# A fitted model's guesses for known or invented materials

When Ge37Sb14Se49 glass is calculated with ML-r²SCAN+D3 (remark: a learned potential made the glass), the formation energy is -0.10 eV/atom.
When amorphous Ge60La28Ti12 oxynitride with 22% N is calculated with ML-DFT (r2SCAN) (remark: a learned potential made the glass), the formation energy is -2.29 eV/atom.
We ran ML-DFT (r2SCAN) on 54.5SiO2–20.1Al2O3–9.7Ta2O5–15.6MgO glass (mol%) (remark: a learned potential made the glass) and found that its formation energy is -2.98 eV/atom.
When amorphous Ge14Sb64S22 is calculated with ML-r²SCAN+D3 (remark: a learned potential made the glass), the formation energy is -0.03 eV/atom.
We ran ML-DFT (r2SCAN) on 43.8Sc2O3–21.5Al2O3–26.4SiO2–8.3TiO2 glass (mol%) (remark: a learned potential made the glass) and found that its formation energy is -3.37 eV/atom.
We ran ML-r²SCAN+D3 on As18Sb22Ga12S48 glass (remark: a learned potential made the glass) and found that its formation energy is -0.26 eV/atom.
When Si0.7Al0.3O1.323N0.352 glass is calculated with ML-DFT (r2SCAN) (remark: a learned potential made the glass), the formation energy is -2.50 eV/atom.
We ran ML-r²SCAN+D3 on amorphous Ga11Ge4Si85 (remark: a learned potential made the glass) and found that its formation energy is -0.48 eV/atom.
When 71.8SiO2–15.4Ta2O5–12.8La2O3 glass (mol%) is calculated with ML-DFT (r2SCAN) (remark: a learned potential made the glass), the formation energy is -3.09 eV/atom.
When Si0.64Mg0.27Ti0.09O1.093N0.425 glass is calculated with ML-DFT (r2SCAN) (remark: a learned potential made the glass), the formation energy is -2.37 eV/atom.
When Ge21Se12S67 glass is calculated with ML-r²SCAN+D3 (remark: a learned potential made the glass), the formation energy is -0.14 eV/atom.
When amorphous Si50Mg44Al6 oxide is calculated with ML-DFT (r2SCAN) (remark: a learned potential made the glass), the formation energy is -2.94 eV/atom.
We ran ML-r²SCAN+D3 on Sb38Ga6Te56 glass (remark: a learned potential made the glass) and found that its formation energy is -0.03 eV/atom.
When Sb13S75Si12 glass is calculated with ML-r²SCAN+D3 (remark: a learned potential made the glass), the formation energy is -0.21 eV/atom.
When amorphous As17Si8Te60Se15 is calculated with ML-r²SCAN+D3 (remark: a learned potential made the glass), the formation energy is 0.04 eV/atom.
We ran ML-r²SCAN+D3 on As32Te10S44Se14 glass (remark: a learned potential made the glass) and found that its formation energy is -0.01 eV/atom.